β-AlGaO3/β-Al0.75Ga1.25O3 on β-AlIn0.25Ga0.75O3(001) by an ML model of a dielectric-dependent hybrid+SOC (remark: this method failed a lab check) → VBO (first layer relative to the second layer) -0.1 eV